Machine-learning estimates, not calculations

Pm-3m ErMg(110) on Fm-3m Pt(110) by surrogate r²SCAN+rVV10 → work of separation 5.1 J/m2
YSi2 (001) (I4_1/amd) on a Sr2Sn (001) (Pnma) substrate by surrogate r²SCAN+rVV10 (remark: this method failed a lab check: work of separation) → work of separation 1.18 J/m2
C2 BaTi2O5(10-1) on Pnma SrZrO3(001) by surrogate r²SCAN+rVV10 → work of separation 2.21 J/m2
W (111) (Im-3m) on a TiSi2 (021) (Cmcm) substrate by surrogate r²SCAN+rVV10 → work of separation 4.69 J/m2